## Ba₅CaO₆ [No. 12], Baᵢ migration, ion charge: 2, path: the easiest
ML-HSE06 on a learned potential's paths results
migration barrier: 0.50 eV

## Na2ZnAg2HgTe4 [P1], Hg migration by the interstitial mechanism, charge: 1, path: the easiest
ML-HSE06 on a learned potential's paths results
migration barrier: 0.29 eV